| crystal | space group | theory | effective mass of electrons [m_0] |
|---|---|---|---|
| K4Br3F | Cmmm | ML-r²SCAN+rVV10 | 0.42 |
| Na6CoBiHSe6 | P-1 | ML-r²SCAN+rVV10 | 6.0 |
| FrY2Tl2V2Fe2Cl19 | Pca21 | ML-r²SCAN+U+rVV10 | 22.1 |
| Tl3Cd2SnF9 | P-3m1 | ML-DFT-r2SCAN | 0.84 |
| CH3ClN4O4 | C2/c | ML-r²SCAN+rVV10 | 8.3 |
| Na3Gd2BiSb2Se9 | R-3m | ML-r²SCAN+rVV10 | 0.29 |
| Bi3TeCl7 | P3m1 | ML-r²SCAN+rVV10 | 0.58 |
| Pb4CO6 | F-43m | ML-r²SCAN, without spin-orbit coupling, over all directions | 0.56 |
| Fr2MgF6 | Fm-3m | ML-DFT-r2SCAN | 13.9 |
| BaSrZr2O6 | Cmmm | ML-DFT-r2SCAN | 0.61 |
| Ba2VN3 | Cmce | ML-DFT-r2SCAN | 0.80 |
| Rb2Na2CoO4 | P-1 | ML-r²SCAN+U | 25.4 |